HgZnTe (Hg content 50%)/CdSeTe (Te content 62.5%) heterojunction, pseudomorphic on Hg₀.₆₂₅Zn₀.₃₇₅Te(001)
functional: ML-HSE06 with spin–orbit coupling
remark: this method failed a lab check
hole barrier from the first layer into the second: 0.41 eV

SiGe (Ge content 93.75%)/In₀.₁₈₇₅Ga₀.₈₁₂₅As₀.₃₁₂₅P₀.₆₈₇₅ heterojunction, pseudomorphic on InP(001)
functional: ML-HSE06 with spin–orbit coupling
remark: this method failed a lab check
hole barrier from the first layer into the second: 0.65 eV

In0.3125Al0.6875P/Al0.5Ga0.5As0.4375Sb0.5625 on GaP(110)
functional: ML-HSE06 with spin–orbit coupling
remark: this method failed a lab check
hole barrier from the first layer into the second: -1.47 eV

In0.75Al0.25As/GaSb on InP(001)
functional: ML-HSE06 with spin–orbit coupling
remark: this method failed a lab check
hole barrier from the first layer into the second: -0.91 eV